Predictions of a model fitted to DFT for possibly hypothetical materials.

- interface of BaHf0.75Ti0.25O3 with LaScO3 on Ba0.5Pb0.5Hf0.25Sn0.75O3(001): an ML model of a dielectric-dependent hybrid with spin–orbit coupling (remark: this method failed a lab check) barrier height for holes going from BaHf0.75Ti0.25O3 to LaScO3 -0.13 eV
- interface of β-(Al0.25Ga0.75)2O3 with β-(Al0.625Ga0.375)2O3 on β-Al1.25In0.5Ga0.25O3(001): an ML model of a dielectric-dependent hybrid with spin–orbit coupling (remark: this method failed a lab check) barrier height for holes going from β-Al0.5Ga1.5O3 to β-Al1.25Ga0.75O3 0.22 eV
- interface of Ba0.5Sr0.5TiO3 with PbHf0.5Ti0.5O3 on BiAlO3(001): an ML model of a dielectric-dependent hybrid with spin–orbit coupling (remark: this method failed a lab check) barrier height for holes going from Ba0.5Sr0.5TiO3 to PbHf0.5Ti0.5O3 -0.90 eV
- interface of β-Ga2O3 with β-(Al0.75Ga0.25)2O3 on β-Al0.25Ga1.75O3(−201): an ML model of a dielectric-dependent hybrid with spin–orbit coupling (remark: this method failed a lab check) barrier height for holes going from β-Ga2O3 to β-Al1.5Ga0.5O3 0.37 eV